Approximate values from a learned model for materials that may not exist (not simulated directly)

- Zr<sub>2</sub>Si/AlAs(001) Schottky junction: ML-DFT-r2SCAN interface energy 0.53 J/m²